These calculated values have been blurred a little, so none is exact.

Here the metastable (+1/0) defect level below the bottom of the conduction band for a hafnium-for-aluminum substitution next to a silicon-for-aluminum substitution in theta-Al2O3 is given by approximate DFT-HSE06 as 2.26 eV.
What does approximate DFT-HSE06 give for the association energy (positive if bound) for neutral pair from neutral constituents of a chlorine-for-sulfur substitution next to a phosphorus-for-sulfur substitution in 2H-MoS2? 1.26 eV.
For Cl_{i} migration in AlAs (F-43m, zinc-blende, q = -1) (remark: r2SCAN's barrier changed by -0.40 eV from the smaller supercell to the larger, so it may not be converged in the cell's size), the migration energy (Em) for three-dimensional transport expected from approximate DFT-r2SCAN is about 1.23 eV.
Entry for magnesium occupying Ge or Si lattice sites at the interface of Si0.5Ge0.5 on (111)-oriented silicon (0.65×10¹⁴ per cm²) (remark: the alloy is an ordered stand-in): approximate DFT-r2SCAN E(impurity at interface) − E(impurity in bulk Si) = -0.48 eV.
Using approximate DFT-r2SCAN, we find that the E(d = 3.22 Å) − E(nearest pair) for q = +2 (lowest found) for a chlorine-for-oxygen substitution next to a hafnium-for-aluminum substitution in alpha-Al2O3 (R-3c) is -0.25 eV.
If approximate r²SCAN+rVV10 with HSE06 band edges is used for P21/c La2Si2O7(011) on P-1 HfZrO4(001) [baddeleyite (001)], the resulting CBM of the film relative to the substrate is about 2.46 eV.
In the case of AlxGa1−xAs (x = 0.75)/AlxGa1−xAs (x = 0.125), coherently strained to (001)-oriented GaAs, the VBM of the first layer relative to the second layer from approximate HSE06 + spin-orbit coupling is about -0.3 eV.
